Neural-network predictions for known or invented materials:

We ran ML-r²SCAN on Au8GaNi2 (C2/m) and found that its optical reflectivity R at 450 nm is 55.7 %.